Machine-learning estimates, not calculations

Calculations on the fcc Rh(111)/orthorhombic AlGaN$_{2}$(110) [wurtzite (10-10)] interface with ML-estimated r2SCAN+rVV10 (remark: this method failed a lab check: work of separation) yield a W$_{sep}$ of 2.67 J m-2.